monoclinic Sc2TiRhCNCl [C2/c, no. 15] / ML-DFT-r2SCAN / electronic density of states N(EF) with SO coupling: 0.32 per eV per atom